{"formula": "Mg4Ga5Ag2Ge18Mo", "sg": "I4/mmm", "xc": "ML-DFT (r2SCAN)", "solar absorptivity of the opaque material [%]": 42.1}
{"formula": "cementite-type Cr3C", "xc": "ML-DFT (r2SCAN)", "solar absorptivity of the opaque material [%]": 37.8}
{"formula": "BaWIr2Zn4", "sg": "R-3m", "xc": "ML-DFT (r2SCAN)", "solar absorptivity of the opaque material [%]": 43.9}
{"formula": "SrPtZn2", "sg": "R-3m", "xc": "ML-DFT (r2SCAN)", "solar absorptivity of the opaque material [%]": 36.0}
{"formula": "ZrTi2Ru", "sg": "P4/mmm", "xc": "ML-DFT (r2SCAN)", "solar absorptivity of the opaque material [%]": 40.1}
{"formula": "MgTaZr4", "sg": "C2/m", "xc": "ML-DFT (r2SCAN)", "solar absorptivity of the opaque material [%]": 38.2}
{"formula": "Ba4CaInAl5", "sg": "P-6m2", "xc": "ML-DFT (r2SCAN)", "solar absorptivity of the opaque material [%]": 47.2}
{"formula": "Zn2Ga3PdPt4", "sg": "C2/m", "xc": "ML-DFT (r2SCAN)", "solar absorptivity of the opaque material [%]": 35.9}
{"formula": "Sc2Zn16As", "sg": "Imm2", "xc": "ML-DFT (r2SCAN)", "solar absorptivity of the opaque material [%]": 34.7}
{"formula": "Pt2Cu3", "sg": "C2/m", "xc": "ML-DFT (r2SCAN)", "solar absorptivity of the opaque material [%]": 31.9}
{"formula": "Li2AuGa", "sg": "F-43m", "xc": "ML-DFT (r2SCAN)", "solar absorptivity of the opaque material [%]": 17.4}
{"formula": "Ga3Ni4Ge2Si2", "sg": "Immm", "xc": "ML-DFT (r2SCAN)", "solar absorptivity of the opaque material [%]": 40.3}
{"formula": "TiCoRhGa", "sg": "Pmmm", "xc": "ML-DFT (r2SCAN)", "solar absorptivity of the opaque material [%]": 47.9}
{"formula": "Ca3Ga9Al2", "sg": "Immm", "xc": "ML-DFT (r2SCAN)", "solar absorptivity of the opaque material [%]": 32.3}
{"formula": "Rh2PaZrSb4", "sg": "P2/m", "xc": "ML-DFT (r2SCAN)", "solar absorptivity of the opaque material [%]": 46.5}
{"formula": "SrLa8Mg6GaGe3", "sg": "P-42m", "xc": "ML-DFT (r2SCAN)", "solar absorptivity of the opaque material [%]": 42.2}
{"formula": "Ti2GaSn3", "sg": "P-4m2", "xc": "ML-DFT (r2SCAN)", "solar absorptivity of the opaque material [%]": 45.8}
{"formula": "Y5Ni3C4", "sg": "P4/mbm", "xc": "ML-DFT (r2SCAN)", "solar absorptivity of the opaque material [%]": 53.5}
{"formula": "La2ScNb3Sn4", "sg": "P-4m2", "xc": "ML-DFT (r2SCAN)", "solar absorptivity of the opaque material [%]": 48.6}
{"formula": "Sc8GaSe4S3", "sg": "R-3m", "xc": "ML-DFT (r2SCAN)", "solar absorptivity of the opaque material [%]": 51.8}
{"formula": "YFe2Ni2PdPb", "sg": "P4mm", "xc": "ML-DFT (r2SCAN)", "solar absorptivity of the opaque material [%]": 40.3}
{"formula": "Sc2Fe16Al", "sg": "Pm", "xc": "ML-DFT (r2SCAN)", "solar absorptivity of the opaque material [%]": 38.5}
{"formula": "Ca8Au2Zn", "sg": "Cm", "xc": "ML-DFT (r2SCAN)", "solar absorptivity of the opaque material [%]": 31.6}
{"formula": "Ba2Ag2In3Ge", "sg": "Cm", "xc": "ML-DFT (r2SCAN)", "solar absorptivity of the opaque material [%]": 44.3}